Task: estimate the ML-r2SCAN+rVV10 result for the (211) facet of KRbH2Br4 in I422.
Answer: surface energy σ 0.19 J/m^2

Q: What does ML-r2SCAN give for Lu40As26Si34 glass (remark: a learned potential made the glass)?
A: The static dielectric constant is 16.4.

Q: What does ML-r2SCAN give for amorphous Zr89Y8Se3 oxide (remark: a learned potential made the glass)?
A: The static dielectric constant is 23.4.

Q: What does ML-r2SCAN and r2SCAN+rVV10 give for TbSI in R-3m?
A: The ion-clamped dielectric constant is 4.76.

Task: estimate the ML-r2SCAN+rVV10 with HSE06 band edges result for neodymium substituting for barium in ZrBaS3 in Pnma (at the allowed chemical potentials that minimize its formation energy) (remark: further charges may be stable).
Answer: E_form (E_F at midgap) -0.76 eV

Q: What does ML-r2SCAN give for Cr8TaMg2Se17 in P21/c?
A: The ħω_p is 0.63 eV.

Q: What does ML-r2SCAN give for the (101) surface of La3Ag in Imm2?
A: The work function is 2.94 eV.

Task: estimate the ML-r2SCAN result for Mo4V3La in P-6m2.
Answer: elastic shear modulus 46.0 GPa

Q: What does an ML model of a dielectric-dependent hybrid + SOC give for β-In0.5Ga1.5O3/β-Al0.5In0.25Ga1.25O3 grown on β-Al1.25In0.5Ga0.25O3(010) (remark: this method failed a lab check)?
A: The conduction band offset of the second layer with respect to the first layer is 0.70 eV.

Q: What does ML-r2SCAN+rVV10 with HSE06 band edges give for P42/ncm AuI(001) on P4/nmm NaMgAs(001)?
A: The valence band offset of the film with respect to the substrate is -1.17 eV.

Q: What does ML-LDA give for Cr2SiAs in Pnma?
A: The elastic shear modulus is 110 GPa.

Task: estimate the ML-r2SCAN result for a crystalline Lu3Be electrode on a-HfO2 (remark: a learned potential made the glass).
Answer: unrelaxed interfacial separation energy per unit area 4.42 J/m^2

Task: estimate the ML-r2SCAN result for amorphous Fe80B15Ta5 (remark: a learned potential made the glass).
Answer: density ρ 8.21 g/cc

Q: What does ML-HSE06 on a learned potential's paths give for Cu migration by the vacancy mechanism in Cu(AsF6)F in Imma (charge: 2, path: the easiest)?
A: The activation barrier for hopping is 1.37 eV.

Task: estimate the ML-r2SCAN+rVV10 result for the Ti3C2Cl2/1L-BiOCl contact.
Answer: unrelaxed separation energy per unit area 0.21 J/m^2

Q: What does ML-r2SCAN+rVV10 with HSE06 band edges give for Pnma SnS(100) on Pna21 MgSiN2(010), fit 2?
A: The valence band offset of the film with respect to the substrate is 1.91 eV.